{"formula": "RbGa3Cs12Ta16O32", "sg": "P-3m1", "xc": "ML-HSE", "estimated bandgap energy [eV]": 1.11}
{"formula": "Ca2TiO4", "sg": "Fddd", "xc": "ML-HSE", "estimated bandgap energy [eV]": 5.44}
{"formula": "Be2GeSiN4", "sg": "I-4", "xc": "ML-HSE", "estimated bandgap energy [eV]": 4.86}
{"formula": "BaCa2Hf2O7", "sg": "P1", "xc": "ML-HSE", "estimated bandgap energy [eV]": 5.51}
{"formula": "CsNa2Sb", "sg": "Fm-3m", "xc": "ML-HSE06+D3", "estimated bandgap energy [eV]": 1.51}
{"formula": "ZrSnW2N6", "sg": "P3", "xc": "ML-HSE06+D3", "estimated bandgap energy [eV]": 0.75}
{"formula": "C6H8N2O", "sg": "P2_1/c", "xc": "ML-HSE", "estimated bandgap energy [eV]": 4.16}
{"formula": "Zr12Al4PS", "sg": "P2_1/c", "xc": "ML-HSE", "estimated bandgap energy [eV]": 0.00}
{"formula": "Mg3SiNiN4", "sg": "P-1", "xc": "ML-HSE", "estimated bandgap energy [eV]": 2.22}
{"formula": "ordered Na0.5Li0.5SnCl3", "sg": "R3", "xc": "ML-HSE", "estimated bandgap energy [eV]": 4.38}
{"formula": "Rb4CePu2CrTe2S6", "sg": "C2/m", "xc": "ML-HSE", "estimated bandgap energy [eV]": 1.31}
{"formula": "Tl7AgTeS3", "sg": "Pnma", "xc": "ML-HSE", "estimated bandgap energy [eV]": 0.83}
{"formula": "CeCuPbH", "sg": "P-3m1", "xc": "ML-HSE", "estimated bandgap energy [eV]": 0.00}
{"formula": "C3H13F2Bi3OPt", "sg": "P-1", "xc": "ML-HSE", "estimated bandgap energy [eV]": 2.52}
{"formula": "HfAs2Ba6", "sg": "R3", "xc": "ML-HSE", "estimated bandgap energy [eV]": 0.00}
{"formula": "Sn2GeF8", "sg": "C2/m", "xc": "ML-HSE", "estimated bandgap energy [eV]": 4.95}